A fitted model's guesses for possibly hypothetical materials (not first-principles results).

[ML-DFT (r2SCAN)] amorphous Fe52Co42La6 (remark: a learned potential made the glass): density = 7.87 g/cc